Values estimated by a neural network for materials that may not exist (not first-principles results)

Q: What does ML-r2SCAN+rVV10 give for 2L-RuOI2 (remark: this method failed a lab check)?
A: The work of separation W_sep is 0.29 J/m^2.

Task: estimate the ML-r2SCAN+rVV10 result for bilayer Bi3Se4 (remark: this method failed a lab check).
Answer: work of separation W_sep 0.31 J/m^2

Q: What does ML-r2SCAN+rVV10 give for bilayer FeSbTe3 (remark: this method failed a lab check)?
A: The work of separation W_sep is 0.34 J/m^2.

Q: What does ML-r2SCAN+rVV10 give for 2L-Ti2SiSe4 (remark: this method failed a lab check)?
A: The work of separation W_sep is 0.33 J/m^2.

Q: What does ML-r2SCAN+rVV10 give for 2L-InI(SH)2 (remark: this method failed a lab check)?
A: The work of separation W_sep is 0.26 J/m^2.

Q: What does ML-r2SCAN+rVV10 give for 2L-NbCrSe5 (remark: this method failed a lab check)?
A: The work of separation W_sep is 0.41 J/m^2.

Q: What does ML-r2SCAN+rVV10 give for 2L-Pt2ZrSe4 (remark: this method failed a lab check)?
A: The work of separation W_sep is 0.40 J/m^2.

Task: estimate the ML-r2SCAN+rVV10 result for 2L-CaC2N2H10 (remark: this method failed a lab check).
Answer: work of separation W_sep 0.31 J/m^2

Task: estimate the ML-r2SCAN+rVV10 result for 2L-MnSbSe3 (remark: this method failed a lab check).
Answer: work of separation W_sep 0.36 J/m^2

Q: What does ML-r2SCAN+rVV10 give for bilayer FeSiTe3 (remark: this method failed a lab check)?
A: The work of separation W_sep is 0.29 J/m^2.

Q: What does ML-r2SCAN+rVV10 give for 2L-Hf2Se (remark: this method failed a lab check)?
A: The work of separation W_sep is 0.51 J/m^2.

Task: estimate the ML-r2SCAN+rVV10 result for 2L-KFeSO3F3 (remark: this method failed a lab check).
Answer: work of separation W_sep 0.28 J/m^2

Task: estimate the ML-r2SCAN+rVV10 result for 2L-TiTeS (remark: this method failed a lab check).
Answer: work of separation W_sep 0.32 J/m^2

Q: What does ML-r2SCAN+rVV10 give for 2L-Na2Sn(OH)6 (remark: this method failed a lab check)?
A: The work of separation W_sep is 0.43 J/m^2.

Task: estimate the ML-r2SCAN+rVV10 result for 2L-NaClO2 (remark: this method failed a lab check).
Answer: work of separation W_sep 0.29 J/m^2

Q: What does ML-r2SCAN+rVV10 give for bilayer NaOH (remark: this method failed a lab check)?
A: The work of separation W_sep is 0.38 J/m^2.

Q: What does ML-r2SCAN+rVV10 give for 2L-YAlRh (remark: this method failed a lab check)?
A: The work of separation W_sep is 0.40 J/m^2.

Task: estimate the ML-r2SCAN+rVV10 result for 2L-FeTiS3 (remark: this method failed a lab check).
Answer: work of separation W_sep 0.35 J/m^2

Task: estimate the ML-r2SCAN+rVV10 result for 2L-CrPSe4 (remark: this method failed a lab check).
Answer: work of separation W_sep 0.27 J/m^2

Q: What does ML-r2SCAN+rVV10 give for 2L-VS3 (remark: this method failed a lab check)?
A: The work of separation W_sep is 0.34 J/m^2.

Task: estimate the ML-r2SCAN+rVV10 result for 2L-AgCN2H3 (remark: this method failed a lab check).
Answer: work of separation W_sep 0.36 J/m^2

Q: What does ML-r2SCAN+rVV10 give for bilayer Nb2SiS4 (remark: this method failed a lab check)?
A: The work of separation W_sep is 0.33 J/m^2.

Q: What does ML-r2SCAN+rVV10 give for bilayer CrCuP2S6 (remark: this method failed a lab check)?
A: The work of separation W_sep is 0.27 J/m^2.

Task: estimate the ML-r2SCAN+rVV10 result for 2L-MnCoTe4 (remark: this method failed a lab check).
Answer: work of separation W_sep 0.51 J/m^2

Q: What does ML-r2SCAN+rVV10 give for 2L-YBr3 (remark: this method failed a lab check)?
A: The work of separation W_sep is 0.16 J/m^2.

Task: estimate the ML-r2SCAN+rVV10 result for bilayer Ti2PS2 (remark: this method failed a lab check).
Answer: work of separation W_sep 0.37 J/m^2

Q: What does ML-r2SCAN+rVV10 give for bilayer LiTlBr4 (remark: this method failed a lab check)?
A: The work of separation W_sep is 0.21 J/m^2.

Q: What does ML-r2SCAN+rVV10 give for bilayer 1T-TaSe2 (remark: this method failed a lab check)?
A: The work of separation W_sep is 0.36 J/m^2.

Q: What does ML-r2SCAN+rVV10 give for 2L-ScAsS4 (remark: this method failed a lab check)?
A: The work of separation W_sep is 0.24 J/m^2.

Task: estimate the ML-r2SCAN+rVV10 result for 2L-BaGaSe3 (remark: this method failed a lab check).
Answer: work of separation W_sep 0.30 J/m^2

Q: What does ML-r2SCAN+rVV10 give for bilayer PbAs2 (remark: this method failed a lab check)?
A: The work of separation W_sep is 0.38 J/m^2.

Q: What does ML-r2SCAN+rVV10 give for 2L-In2Se5 (remark: this method failed a lab check)?
A: The work of separation W_sep is 0.32 J/m^2.